# Values estimated by a neural network for real and hypothetical materials (not simulated directly)

When Hg3Be21BaPo18Te9 (C2, no. 5) is calculated with ML-r2SCAN, the hole eff. mass is 0.50 m₀. We ran ML-r2SCAN on Nd2TmO4I (P4/mmm, no. 123) and found that its hole eff. mass is 0.97 m₀. We ran ML-r²SCAN+rVV10 on BeRb2Cs2Sb2 (R-3m, no. 166) and found that its hole eff. mass is 1.61 m₀. When C14H14CdN2O5 (P1) is calculated with ML-r²SCAN+rVV10, the hole eff. mass is 8.3 m₀. When ScSnSe3 (P-31m) is calculated with ML-r²SCAN+rVV10, the hole eff. mass is 0.84 m₀. We ran ML-r²SCAN+rVV10 on C13H7Br2FCs2 (P21, no. 4) and found that its hole eff. mass is 8.0 m₀. We ran ML-r²SCAN+U on SrAg2Ge3O8 (R-3m, no. 166) and found that its hole eff. mass is 3.7 m₀. We ran ML-r²SCAN+rVV10 on Na2InGaSn4 (P21) and found that its hole eff. mass is 0.308 m₀.